Compound; Symmetry; Method; Absorptive part of the interband relative permittivity at 1.25 eV
Al11Cu2HfW; Cmmm; ML-r²SCAN; 42.2
Ag14Au23EuZn7; P-3m1; ML-r²SCAN; 19.8
PtAu2Zn2; Cmmm; ML-r²SCAN; 19.3
CuIr2Sn; Fm-3m; ML-r²SCAN; 21.7
Ga2OY4; I4/mmm; ML-r²SCAN; 28.5
Dy2Fe6La3Te14Y9; C2/c; ML-r²SCAN+rVV10; 8.0
MgPt5Si4; P4/mmm; ML-r²SCAN; 21.8
Lu5Pt6Rh3Sc10; P-31m; ML-r²SCAN; 27.0
NdRh2In2; P4/nmm; ML-r²SCAN; 26.6
Au8Ge3Ni4Sn6Zn3; Cm; ML-r²SCAN; 36.6
B4Ca2Pd3Si; P-4m2; ML-r²SCAN; 24.6
SrPdGe2; Cmcm; ML-r²SCAN; 15.6
VFe2Pd18Au3; Cm; ML-r²SCAN; 46.6
Fe6Ge3Ni3V4; P-1; ML-r²SCAN; 35.8
Au4MgSn; C2/m; ML-r²SCAN; 36.7
Ni7PdY2; I4_1md; ML-r²SCAN; 37.1
MoRh2; Pnma; ML-r²SCAN; 55.2
MnNiIrAl; F-43m; ML-r²SCAN; 18.9
Ba2AuSi; Amm2; ML-r²SCAN; 13.9
Ag2Al14Au3Ga; I4/mmm; ML-r²SCAN; 15.1
CuAg2Zn5; I4/mmm; ML-r²SCAN; 9.0
La2PtZn7; Cmcm; ML-r²SCAN; 33.3
Al4La3SnSr2; P-4m2; ML-r²SCAN; 27.9
CuNiPt2Zn2; P2_1/m; ML-r²SCAN; 31.8
Ga9Mg2Sr; R-3m; ML-r²SCAN; 51.9
CMn4N3Zr8; P-3m1; ML-r²SCAN; 28.3
Cu9LaNi3; C2/m; ML-r²SCAN; 31.5
CrGa2NiRh4; P4/mmm; ML-r²SCAN; 39.2
CrCoRh2; I4/mmm; ML-r²SCAN; 47.3
LaMnPd2Pt4; C2/m; ML-r²SCAN; 36.2
ScSi10W4; I4/mmm; ML-r²SCAN; 12.0
Sr2Al2Zn3Ga2Pd3; Pmm2; ML-r²SCAN; 26.5